Sr2Ca5Zr3N2 (space group #65)
functional: ML-DFT (r2SCAN)
longitudinal sound velocity: 4.57 km s⁻¹

F-43m InP(110) on F-43m AmCl(110)
functional: ML-r2SCAN+rVV10
interface dipole Δ: 1.42 eV

La3Mg4In7Ni9 (space group #160)
functional: ML-DFT (r2SCAN)
fraction of incident sunlight absorbed by an opaque specimen: 39.9 %

V4Cr3Rh (space group #20)
functional: ML-DFT (r2SCAN)
elastic stiffness C13: 77 GPa

CsSc(CO3)2 (space group R-3)
functional: ML-r2SCAN shifted to the HSE06 gap
long-wavelength refractive index: 1.65

Y4Zn3Ni (space group #6)
functional: ML-DFT (r2SCAN)
bulk modulus (K): 65 GPa

SrZn(CN2)2 (space group #61)
functional: ML-r2SCAN shifted to the HSE06 gap
589 nm refractive index: 1.89

hexagonal copper(II) sulfide (0001)/zinc-blende beryllium telluride (100) interface
functional: ML-r2SCAN+rVV10 with HSE06 band edges
remark: this method failed a lab check
EF − Ev at the interface: 0.64 eV

ScGa4Al4 (space group #139)
functional: ML-DFT (r2SCAN)
Im ε_inter at ħω = 5 eV: 3.78

Fm-3m AgCl(100) on I-42d CaSiAs2(001)
functional: ML-r2SCAN+rVV10
interface dipole Δ: 0.34 eV

Ca2Ag2Si (space group #15)
functional: ML-DFT (r2SCAN)
square root of the mean-square Fermi velocity: 4.20 ×10⁵ m/s

In0.5Ga0.5As0.9375Sb0.0625/InP on InP(001)
functional: ML-HSE06 with spin–orbit coupling
estimated energy gap of InP: 1.38 eV

ZnSnF6 (space group #148)
functional: ML-r2SCAN+U
vibrational Helmholtz free energy at 1000 K: -284 meV per atom

K4Tl3GaO8 (space group #166)
functional: ML-DFT (r2SCAN)
in-plane (ab) electron effective mass: 0.30 m₀

PtCoGa4 (space group Pmma)
functional: ML-DFT (r2SCAN)
bulk modulus (K): 128 GPa

Hf5Si2Bi (space group #140)
functional: ML-DFT (r2SCAN)
Im ε_inter at ħω = 3 eV: 13.2

Ti5Fe4In (space group #123)
functional: ML-DFT (r2SCAN)
ρλ product along the least favorable axis: 30.3 ×10⁻¹⁶ Ω m²

Ca6Zr8SiAg3Ge12Pd9 (space group #115)
functional: ML-DFT (r2SCAN)
density of states at the Fermi level: 0.278 per eV per atom

OsIr6Sn (space group #123)
functional: ML-DFT (r2SCAN)
CIELAB lightness L*: 85.5

Mg4Zn2Ga3Cu3Ni6 (space group #65)
functional: ML-DFT (r2SCAN)
unscreened free-carrier plasma energy ħω_p: 5.09 eV

AlNi2In3 (space group #191)
functional: ML-DFT (r2SCAN)
CIELAB lightness L*: 79.7

RbUCrBrO9 (space group #1)
functional: ML-r2SCAN with spin–orbit coupling
electronic band gap at the r2SCAN+SOC level: 1.90 eV

Ni6BiAl (space group #123)
functional: ML-DFT (r2SCAN)
reflectance at a wavelength of 550 nm: 64.7 %

HfTiFe2PdO2 (space group #55)
functional: ML-DFT (r2SCAN)
transport spin polarisation: -9 %